Calculated results with some random noise added

1. C, As on the C site paired with a C vacancy [-1], diamond-cubic: approximate r2SCAN (remark: r2SCAN's barrier changed by -0.77 eV from the smaller supercell to the larger, so it may not be converged in the cell's size) migration energy (in all three dimensions) 8.37 eV
2. cubic AlAs, missing Al atom beside Si in place of one Al atom: approximate HSE06 (remark: Si_Al–v_Al can rearrange into a lower defect) E(-1/-2) − E_VBM 1.4 eV
3. wurtzite AlN [P63mc], single Li atom replacing Al next to one Zn atom in place of a host Al atom: approximate HSE06 ε(-1/-2) above the valence band maximum 1.42 eV
4. 4H-silicon carbide, vanadium dopant on a Si site adjacent to a Si-site vacancy: approximate HSE06 (remark: vanadium_Si–v_Si can rearrange into a lower defect) (−1/−2) defect level above the top of the valence band 2.78 eV
5. rhombohedral LaAlO3, Ni on interstitial sites carrying total charge +1, unpaired electrons: 1: approximate r2SCAN migration energy (in all three dimensions) 2 eV
6. hexagonal La2O3, complex of the Si_La substitutional defect and one O atom in an interstitial position at nearest-neighbour separation: approximate HSE06 (+1/-1) level measured from the valence band maximum 1.83 eV
7. low quartz (SiO2), 1NN complex of P at a site normally held by Si with F on the O sublattice: approximate HSE06 (remark: F_O–P_Si(+2) may not be converged) charge-conserving binding energy for F_O(+1) + P_Si(+1) → F_O–P_Si(+2) -1.09 eV
8. rutile GeO2 [P42/mnm], antimony replacing a germanium atom paired with a missing oxygen atom: approximate HSE06 (remark: at or just beyond a band edge in HSE06) transition level above valence band (+1/0) 3.87 eV
9. SiGe [F-43m], 0 state of the Ta interstitial, ordered zinc-blende, unpaired electrons: 1: approximate r2SCAN (remark: If the spin changes on the way, to 3 unpaired electrons, the barrier in r2SCAN could be as low as 2.05 eV; If the spin changes on the way, to 3 unpaired electrons, the barrier in HSE06 could be as low as 2.01 eV) rate-limiting migration barrier (in all three dimensions) 2.01 eV
10. Sc2O3, interstitial Co atoms [+3], bixbyite: approximate r2SCAN (remark: r2SCAN's barrier changed by -0.30 eV from the smaller supercell to the larger, so it may not be converged in the cell's size; At the highest saddle the closed shell isn't the lowest electronic state; If the spin changes on the way, to 2 unpaired electrons, the barrier in r2SCAN in the smaller cell could be as low as 2.16 eV; If the spin changes on the way, to 4 unpaired electrons, the barrier in r2SCAN could be as low as 2.07 eV; If the spin changes on the way, to 4 unpaired electrons, the barrier in HSE06 could be as low as 1.94 eV) activation energy for migration (in all three dimensions) 2.87 eV
11. polar orthorhombic HfO2, V_Hf-V_O complex: approximate HSE06 (remark: v_Hf–v_O(-4) may not be converged; v_Hf(-4) may not be converged; v_Hf can rearrange into a lower defect) association energy for v_Hf(-4) + v_O(0) → v_Hf–v_O(-4) 0.47 eV
12. corundum (Al2O3), Zn_Al substitutional defect and Si occupying one Al site on neighbouring sites: approximate HSE06 0/-2 ionization level above the VBM 7.29 eV